ML-r2SCAN+rVV10 predicts that Ag-S-Si glass (30 at.% S and 6 at.% Si, balance Ag) (remark: a learned potential made the glass) has a density of 7.10 g/cm³.
ML-r2SCAN+rVV10 gives silicon aluminum calcium oxide glass (Al/(Si+Al+Ca) = 0.41, Ca/(Si+Al+Ca) = 0.18) (remark: a learned potential made the glass) a density of 2.69 g/cm³.